Approximate values from a learned model for materials that may not exist.

ML-r2SCAN predicts that Y₂Bi (#60) has a ħω_p of 1.84 eV.

ML-r2SCAN+rVV10 gives Ca₂Ti₄Sn₂Pt₃Se₁₂ (#13) a ħω_p of 1.33 eV.

ML-r2SCAN gives BaCuGaP₂ (#26) a ħω_p of 0.56 eV.

ML-r2SCAN predicts that Sr₂Ca₃In₁₂PbF₆ (#166) has a ħω_p of 2.31 eV.